fwiw the ML-estimated Young's modulus of Nb1.2Co11.8 is 176 gigapascals
fwiw the ML-estimated Young's modulus of Hf0.98Zr0.02Si is 283 gigapascals
fwiw the ML-estimated Young's modulus of Si0.026Ge0.966Sn0.0004As0.0076 is 103 gigapascals